| formula | space group | method | hole mass (in the ab plane) [m_e] |
|---|---|---|---|
| As₂CuNaSr₂ | P6̄m2 | ML-r2SCAN | 0.244 |
| Cl₂F₂KLa | P4/mmm | ML-r2SCAN | 2.31 |
| Ac₂ErIO₄ | P4/mmm | ML-r2SCAN | 0.92 |
| Rb3Y(AsO4)2 | P-3m1 | ML-r2SCAN | 7.7 |
| RbNaGa2Cl8 | R-3 | ML-r2SCAN+rVV10 | 10.2 |
| NaMnFeCl6 | P312 | ML-r2SCAN+U+rVV10 | 6.0 |
| HgLa₂Te₄ | I4̄2d | ML-r2SCAN+rVV10 | 0.55 |
| CaI₈Rb₆ | R3̄ | ML-r2SCAN+rVV10 | 7.6 |